Values estimated by a neural network for materials that may not exist (not simulated directly).

| Crystal | Symmetry | Case | Functional | Result |
|---|---|---|---|---|
| Be2O (beryllium oxide) | Pn-3m | 300 K | ML-r2SCAN meta-GGA | isotopically pure κph 71 W/(m·K) |
| GaMoO3 (gallium molybdenum oxide) | C2/c | 300 K | ML-r²SCAN+U | isotopically pure κph 16.3 W/(m·K) |
| Zn2GeON2 | P63mc | temperature: 300 | ML-r2SCAN meta-GGA | isotope-pure κph at room temperature, averaged over directions (BTE, r2SCAN) 50 W/(m·K) |
| lanthanum dysprosium oxide (LaDyO3) | Pnma | 300 K | ML-r2SCAN meta-GGA | isotopically pure κph 2.05 W/(m·K) |
| AgZnLuS3 | Cm | - | ML-r²SCAN+rVV10 | isotope-pure κph at room temperature, averaged over directions (BTE, r2SCAN) 1.49 W/(m·K) |
| IScW2O8 | P-1 | 300 K | ML-r2SCAN meta-GGA | isotopically pure κph 3.16 W/(m·K) |
| SrCuSbS3 | Pmn21 | - | ML-r2SCAN meta-GGA | isotope-pure κph at room temperature, averaged over directions (BTE, r2SCAN) 0.90 W/(m·K) |
| diantimony trisulfide (Sb2S3) | P21/m | 300 K | ML-r²SCAN+rVV10 | isotopically pure κph 1.43 W/(m·K) |
| LaZn3P3 | Pnma | temperature: 300 | ML-r2SCAN meta-GGA | isotope-pure κph at room temperature, averaged over directions (BTE, r2SCAN) 2.94 W/(m·K) |
| Cs4ZnCdSn2Te8 | Cc | - | ML-r²SCAN+rVV10 | isotope-pure κph at room temperature, averaged over directions (BTE, r2SCAN) 0.251 W/(m·K) |
| Cs2ThS3 (cesium thorium sulfide) | C2/m | 300 K | ML-r²SCAN+rVV10 | isotopically pure κph 1.48 W/(m·K) |
| MgRbGaTe4 (magnesium rubidium gallium telluride) | I-4 | 300 K | ML-r²SCAN+rVV10 | isotopically pure κph 0.65 W/(m·K) |
| copper(II) niobate (CuNb2O6) | C2/m | 300 K | ML-r2SCAN meta-GGA | isotopically pure κph 6.0 W/(m·K) |
| HgMg7Te8 (mercury magnesium telluride) | F-43m | 300 K | ML-r²SCAN+rVV10 | isotopically pure κph 3.18 W/(m·K) |
| SnGe5As4 | P1 | - | ML-r2SCAN meta-GGA | isotope-pure κph at room temperature, averaged over directions (BTE, r2SCAN) 10.7 W/(m·K) |
| Hg2OS | P-4m2 | - | ML-r2SCAN meta-GGA | isotope-pure κph at room temperature, averaged over directions (BTE, r2SCAN) 0.89 W/(m·K) |
| CuMg12Zn2MoTe16 | P42nm | at 300 K | ML-r²SCAN+rVV10 | isotopically pure κph 3.4 W/(m·K) |
| calcium tellurite (CaTeO3) | P21 | - | ML-r2SCAN meta-GGA | isotope-pure κph at room temperature, averaged over directions (BTE, r2SCAN) 1.00 W/(m·K) |
| In3VO7 (indium vanadium oxide) | R3m | 300 K | ML-r2SCAN meta-GGA | isotopically pure κph 2.22 W/(m·K) |
| ZnHfN2 (zinc hafnium nitride) | P4/nbm | 300 K | ML-r2SCAN meta-GGA | isotopically pure κph 10.4 W/(m·K) |
| lanthanum yttrium sulfide (LaYS3) | Pnma | 300 K | ML-r²SCAN+rVV10 | isotopically pure κph 2.02 W/(m·K) |
| SmCa2H7 | P41212 | at 300 K | ML-r2SCAN meta-GGA | isotopically pure κph 5.3 W/(m·K) |
| Cr2AlBSe4 | I-4 | - | ML-r2SCAN meta-GGA | isotope-pure κph at room temperature, averaged over directions (BTE, r2SCAN) 6.3 W/(m·K) |
| InAl4As5 (indium aluminum arsenide) | P3m1 | temperature: 300 | ML-r2SCAN meta-GGA | isotope-pure κph at room temperature, averaged over directions (BTE, r2SCAN) 27.4 W/(m·K) |
| Ga2Bi2SeO9 | P-31m | temperature: 300 | ML-r2SCAN meta-GGA | isotope-pure κph at room temperature, averaged over directions (BTE, r2SCAN) 3.9 W/(m·K) |
| AuGa3O6 | P4/mbm | temperature: 300 | ML-r2SCAN meta-GGA | isotope-pure κph at room temperature, averaged over directions (BTE, r2SCAN) 9.9 W/(m·K) |
| Be2SnSe4 (beryllium tin selenide) | I-42m | 300 K | ML-r2SCAN meta-GGA | isotopically pure κph 10.7 W/(m·K) |
| AgHg2BiS4 (silver mercury bismuth sulfide) | I-42m | 300 K | ML-r2SCAN meta-GGA | isotopically pure κph 0.38 W/(m·K) |
| Y5NbMo2O16 (yttrium niobium molybdenum oxide) | Pmmm | 300 K | ML-r2SCAN meta-GGA | isotopically pure κph 3.13 W/(m·K) |
| PtGeS4 | P32 | 300 K | ML-r²SCAN+rVV10 | isotopically pure κph 20.6 W/(m·K) |
| Al7InN8 (aluminum indium nitride) | Cm | - | ML-r2SCAN meta-GGA | isotope-pure κph at room temperature, averaged over directions (BTE, r2SCAN) 92 W/(m·K) |
| AgWI3O11 | Cm | - | ML-r2SCAN meta-GGA | isotope-pure κph at room temperature, averaged over directions (BTE, r2SCAN) 1.02 W/(m·K) |